Output of a DFT surrogate for possibly hypothetical materials (not first-principles results).

When TaCuAuAl (I-4) is calculated with ML-r²SCAN, the plasma frequency is 2.08 eV. When LaPt2Sb2 (P2_1/m) is calculated with ML-r²SCAN, the plasma frequency is 3.70 eV. We ran ML-r²SCAN on InNi2Sn (Pmmn) and found that its plasma frequency is 6.13 eV. We ran ML-r²SCAN on DyFe4Ga2GePd7 (P-1) and found that its plasma energy in r2SCAN is 3.33 eV. We ran ML-r²SCAN on IrMg2O6Tc (Pc) and found that its plasma frequency is 0.89 eV. When Nb5In2 (I4/mmm) is calculated with ML-r2SCAN+rVV10, the plasma frequency is 3.88 eV. When IrNiRhSc (Pmmm) is calculated with ML-r²SCAN, the plasma frequency is 5.59 eV. We ran ML-r²SCAN on Rh2SrZr (Cmcm) and found that its plasma frequency is 2.86 eV. When Ni8Bi5Pb5 (Fmmm) is calculated with ML-r²SCAN, the plasma frequency is 3.54 eV. We ran ML-r²SCAN on IrLa7Ni7Pt (R3m) and found that its plasma frequency is 2.38 eV. When Y4GeSb2Se (Pmm2) is calculated with ML-r2SCAN+rVV10, the plasma frequency is 2.39 eV. When Ca2CoIr (R3m) is calculated with ML-r2SCAN+rVV10, the plasma frequency is 2.81 eV. We ran ML-r²SCAN on Ba4UPt3F12 (C2/m) and found that its plasma frequency is 1.10 eV. When CoGeTi4 (P4/mcc) is calculated with ML-r²SCAN, the plasma frequency is 2.18 eV. When Y2Ag2In (Immm) is calculated with ML-r²SCAN, the plasma frequency is 3.88 eV. When Zr4Be3Si2 (R-3m) is calculated with ML-r²SCAN, the plasma energy in r2SCAN is 3.30 eV. When C4HfNbTi2 (P2/m) is calculated with ML-r²SCAN, the plasma frequency is 5.16 eV. When CuIr5 (Amm2) is calculated with ML-r²SCAN, the plasma frequency is 5.53 eV. We ran ML-r²SCAN on Pd6Te4Th (Cmc2_1) and found that its plasma frequency is 2.12 eV. We ran ML-r²SCAN on Mn16Ni47B (I4/mmm) and found that its plasma frequency is 4.25 eV. We ran ML-r²SCAN on tetragonal Heusler MnRh2Sb and found that its plasma frequency is 5.20 eV. We ran ML-r²SCAN on C3Co8Ge9Tb4 (P2_12_12_1) and found that its plasma frequency is 1.80 eV. We ran ML-r²SCAN on B2CHo2 (R-3m) and found that its plasma energy in r2SCAN is 4.01 eV. We ran ML-r2SCAN+rVV10 on AgGe4Mg5 (I4/m) and found that its plasma frequency is 5.53 eV.